Estimated by a model fitted to DFT

crystal & space group & case & functional & remark & result \\
\hline
c-indium oxide & - & pair made of nickel substituting for indium and a missing indium atom & ML-estimated HSE06 & shallow levels aren't counted & acceptor ionization energy (0/1-) 1.65 eV \\
IGZO & P2/m & pair made of zirconium substituting for gallium and a nitrogen interstitial, alloy in an ordered configuration & ML-estimated HSE06 & - & E$_{bind}$ ((Zr$_\text{Ga}$-N$_\text{i}$)$^{•}$ formed from Zr$_\text{Ga}^{•}$ + N$_\text{i}^{×}$, isolated defects minus complex) 0.32 eV \\
germanium-I & - & pair made of boron on a lattice site and manganese on a lattice site & ML-predicted HSE06 & shallow levels aren't counted & trap depth E$_{c}$ − E$_{t}$ (0/1-) 0.41 eV \\
quartz-type germanium dioxide & - & pair made of yttrium substituting for germanium and zinc substituting for germanium & ML-estimated HSE06 & - & E$_{bind}$ ((Y$_\text{Ge}$-Zn$_\text{Ge}$)′ formed from Y$_\text{Ge}$′ + Zn$_\text{Ge}^{×}$, isolated defects minus complex) 1.24 eV \\